A fitted model's guesses for materials that may not exist.

Within ML-HSE06, Sr₂TaN₃ (Cmc2₁, No. 36) is found to have an estimated energy band gap of 3.38 eV.
Within ML-HSE06, Li₂CaYF₈ (I4̄, No. 82) is found to have an estimated energy band gap of 0.00 eV.
Ba₂LaNbS₆ (R3̄m, No. 166) was studied in ML-HSE06, where its estimated energy band gap equals 0.88 eV.
Within ML-HSE06, LiMg₂Ca₈AlN₈ (C2/m, No. 12) is found to have an estimated energy band gap of 2.67 eV.
K₂LiY₃F₁₂ (R3̄m, No. 166) was studied in ML-HSE06, where its estimated energy band gap equals 9.23 eV.
LaSbO (P2₁/m, No. 11) was studied in ML-HSE06, where its estimated energy band gap equals 0.00 eV.
Na₂GeO₃ (sodium germanate) (Cmc2₁, No. 36) was studied in ML-HSE06+D3, where its estimated energy band gap equals 5.04 eV.
Within ML-HSE06, ordered Mg₀.₃₇₅Cd₀.₆₂₅Se (P4̄, No. 81) is found to have an estimated energy band gap of 2.28 eV.